{"formula": "amorphous Co81Ti19", "xc": "ML-DFT (r2SCAN)", "remark": "a learned potential made the glass; the modulus is about 15% above a fully relaxed glass's", "Young's modulus [GPa]": 152}
{"formula": "CoCdIr", "sg": "I4/mmm", "case": "(001) surface", "xc": "ML-DFT (r2SCAN)", "WF [eV]": 3.75}
{"formula": "amorphous Al₀.₅₃Zr₀.₄₂Mg₀.₀₅O₁.₆₈₅", "xc": "ML-r2SCAN+rVV10", "remark": "a learned potential made the glass", "mass density [g/cm^3]": 4.31}
{"formula": "KRbV2Ni2S8", "sg": "P21/c", "xc": "ML-r2SCAN+rVV10", "electron band mass [m0]": 4.7}